Predictions of a model fitted to DFT for materials that may not exist

formula & theory & remark & density [g/cm³] \\
\hline
amorphous Ta0.55Li0.29Si0.16O1.84 & ML-r2SCAN+rVV10 & a learned potential made the glass & 6.01 \\